To the reader: each result here is what a machine-learned model estimates the named functional would give, not a calculation or measurement. Some random noise has been added.

Question: For interstitial Ag next to interstitial Fe in diamond-cubic Ge (Fd-3m), what is the binding energy (positive if they attract) (between neutral defects) in surrogate HSE06? Answer: 1.04 eV.
This section concerns the vacancy-dopant cluster SnSb2V in Ge, whose total binding energy (energy released on assembling the neutral cluster from isolated neutral defects) in surrogate HSE06 is 3.8 eV.
The table lists the surrogate HSE06 pairing energy for neutral defects (energy cost of separating the pair) for Zr incorporated on the Ge sublattice next to Ni incorporated on the Si sublattice in zinc-blende Si0.5Ge0.5 (ordered alloy structure) as 1.27 eV.
With the surrogate HSE06 functional, the association energy for neutral pair from neutral constituents (energy cost of separating the pair) for a zirconium–antimony defect pair (Zr_i–Sb_Ge) in zinc-blende SiGe (an ordered alloy) works out to 0.5 eV.
Surrogate HSE06 puts the vacancy-dopant cluster binding energy (amount by which the neutral cluster lies below all its isolated neutral parts) for a vacancy decorated with two S and two In on adjacent substitutional sites in Si at 8.3 eV.
